| Compound | Functional | Work of separation without relaxation [J m⁻²] |
|---|---|---|
| ZrSiSe–ML BiOCl interface | ML-r2SCAN+rVV10 | 0.22 |
| monolayer SnS2 on Re(0001) | ML-r2SCAN+rVV10 | 6.51 |
| monolayer MoTe2 on Tl(0001) | ML-r2SCAN+rVV10 | 0.48 |
| NiTe2–ML PdSe2 interface | ML-r2SCAN+rVV10 | 0.32 |
| NbN(100)–ML PtTe2 interface | ML-r2SCAN+rVV10 | 1.33 |
| monolayer BiOCl on NiAl(110) | ML-r2SCAN+rVV10 | 0.25 |
| NbN(100)–ML WSSe (Se side down) interface | ML-r2SCAN+rVV10 | 0.78 |
| monolayer h-BN on V(100) | ML-r2SCAN+rVV10 | 1.88 |
| Ni(111)–ML MoSSe (Se side down) interface | ML-r2SCAN+rVV10 | 1.20 |
| VN(100)–ML WS2 interface | ML-r2SCAN+rVV10 | 0.57 |
| monolayer PtS2 on Cu3Au(111) | ML-r2SCAN+rVV10 | 1.12 |
| NiSi2(111)–ML HfSe2 interface | ML-r2SCAN+rVV10 | 0.58 |
| monolayer Bi2Se3 on Fe(110) | ML-r2SCAN+rVV10 | 3.61 |
| RuAl(110)–ML HfSe2 interface | ML-r2SCAN+rVV10 | 1.21 |
| monolayer WSSe (Se side down) on PdTe2 | ML-r2SCAN+rVV10 | 0.29 |
| Ti(0001)–ML α-In2Se3 (tetrahedral In down) interface | ML-r2SCAN+rVV10 | 6.12 |
| NbS2–ML MoSSe (Se side down) interface | ML-r2SCAN+rVV10 | 0.36 |
| Ir(111)–ML phosphorene interface | ML-r2SCAN+rVV10 | 3.42 |
| Re(10-10)–ML GaS interface | ML-r2SCAN+rVV10 | 1.67 |
| Ir(100)–ML ZrSe2 interface | ML-r2SCAN+rVV10 | 1.80 |
| As(01-12)–ML α-In2Se3 (tetrahedral In down) interface | ML-r2SCAN+rVV10 | 0.28 |
| monolayer MoSe2 on VSe2 | ML-r2SCAN+rVV10 | 0.32 |
| monolayer HfSe2 on Co(0001) | ML-r2SCAN+rVV10 | 1.03 |
| monolayer h-BN on Ga(010) | ML-r2SCAN+rVV10 | 0.22 |
| NbC(100)–ML Sb2Te3 interface | ML-r2SCAN+rVV10 | 0.68 |
| VN(100)–ML SnSe2 interface | ML-r2SCAN+rVV10 | 0.88 |
| monolayer ZrNCl on Ti3C2Cl2 | ML-r2SCAN+rVV10 | 0.23 |
| monolayer BiOCl on Ru(10-11) | ML-r2SCAN+rVV10 | 0.64 |
| Ir(110)–ML α-In2Se3 (tetrahedral In down) interface | ML-r2SCAN+rVV10 | 2.73 |
| monolayer SnSe on Mo(110) | ML-r2SCAN+rVV10 | 3.83 |
| IrTe2–ML Sb2Te3 interface | ML-r2SCAN+rVV10 | 0.34 |
| PdBi2–ML GeS interface | ML-r2SCAN+rVV10 | 0.40 |